| Crystal | Functional | Remark | Valence band discontinuity ΔEv (positive if higher in AlAs0.1875P0.8125) [eV] |
|---|---|---|---|
| AlAs1−xPx (x = 0.8125)/Hg0.5625Zn0.3125Cd0.125S interface, coherently strained to (001)-oriented GaAs | ML-HSE06 with spin–orbit coupling | this method failed a lab check | 0.2 |